Neither calculated nor measured, every value below is a machine-learned model's estimate of what the named method would find. Some random noise has been added.

According to ML-predicted DFT (r2SCAN), the best-site segregation energy for the platinum digermanide/germanium(100) heterointerface hosting phosphorus occupying one Ge site (remark: an idealized interface) equals about -1.2 eV.
The value we adopt for the ML-predicted DFT (r2SCAN) segregation energy per dopant atom of iron at an interstitial site where tantalum trialuminide meets silicon(100) (remark: an idealized interface) is -1.9 eV.
Method: ML-predicted DFT (r2SCAN); property: interfacial dopant segregation energy; structure: interstitial zirconium at the plane of contact between barium monogermanide and silicon(100) (remark: an idealized interface); value: about -0.85 eV.
The table lists the ML-predicted DFT (r2SCAN) segregation energy (best interface site versus semiconductor bulk, negative values favour pile-up) for the scandium (hcp)/germanium(110) heterointerface hosting one gold atom in an interstitial position (remark: an idealized interface) as about -2.9 eV.
With exchange and correlation described by ML-predicted DFT (r2SCAN), the segregation energy per atom (most stable interface position minus a position inside the semiconductor) for the amorphous terbium(III) oxide/silicon(100) heterointerface hosting the Hf_i defect (remark: an idealized interface; a learned potential made the glass) is about -5.22 eV.
With exchange and correlation described by ML-predicted DFT (r2SCAN), the dopant segregation energy (positive if the dopant prefers the semiconductor interior to every interface site) for zirconium at an interstitial site at the silicon(111) face beneath a layer of Ta₃Sn (relaxed from COD 4123983) (remark: an idealized interface) is about -2.6 eV.
If ML-predicted DFT (r2SCAN) is used for interstitial copper at the boundary between silicon(100) and a film of platinum monogermanide (remark: an idealized interface), the resulting interface segregation energy (lowest-energy interface site minus semiconductor bulk site) is -1.10 eV.
The predicted dopant segregation energy (best interface site relative to the semiconductor interior, negative if the interface is preferred) for an interstitial molybdenum atom at the yttrium dicarbide/silicon(110) interface (remark: an idealized interface), using ML-predicted DFT (r2SCAN), is about -2.0 eV.
The value we adopt for the ML-predicted DFT (r2SCAN) interfacial segregation energy of arsenic on the Si sublattice where amorphous Hf₀.₆Mg₀.₄O₁.₆ meets silicon(100) (remark: an idealized interface; a learned potential made the glass) is about -0.5 eV.
At the ML-predicted DFT (r2SCAN) level, the interface segregation energy for the chromium/SiGe(100) interface with tellurium occupying one Si site (remark: an idealized interface) is about -1.7 eV.
With the ML-predicted DFT (r2SCAN) functional, the segregation energy (energy change on moving the dopant from inside the semiconductor to its most stable interface site) for an extra zirconium atom between lattice sites placed at the pentatitanium trisilicide (Mn5Si3 type)-on-germanium(110) interface (remark: an idealized interface) works out to -4.1 eV.
In the case of gallium substituting for Si at an interface site in the iridium/silicon(100) stack (remark: an idealized interface), the segregation energy (minimum dopant energy over interface sites minus its energy within the semiconductor) from ML-predicted DFT (r2SCAN) is -1.2 eV.
Here the solute segregation energy (energy with the dopant at its preferred interface site less that with it in the semiconductor) for a single beryllium atom replacing Si at the interface that SiGe(100) forms with niobium disilicide (remark: an idealized interface) is given by ML-predicted DFT (r2SCAN) as -0.7 eV.
The predicted segregation energy (negative when the best interface site is more stable than a site inside the semiconductor) for interstitial iron where cobalt monosilicide (FeSi type) meets silicon(110) (remark: an idealized interface), using ML-predicted DFT (r2SCAN), is -2.90 eV.
The ML-predicted DFT (r2SCAN) value of the interface segregation energy (lowest-energy interface site minus semiconductor bulk site) for the titanium interstitial at an interface site in the ScIn₃ (relaxed from COD 1539387)/silicon(100) stack (remark: an idealized interface) is -0.8 eV.
In this work, the segregation energy (best interface site versus semiconductor bulk, negative values favour pile-up) for interstitial palladium at the buried interface of amorphous In₀.₉P₀.₁O₁.₆-covered silicon(100) (remark: an idealized interface; a learned potential made the glass) at the ML-predicted DFT (r2SCAN) level is about -0.7 eV.
ML-predicted DFT (r2SCAN) predicts the interfacial dopant segregation energy for amorphous Sc₀.₈Y₀.₂O₁.₅ on silicon(100) with the Hf_i defect at the interface (remark: an idealized interface; a learned potential made the glass) to be about -2.50 eV.
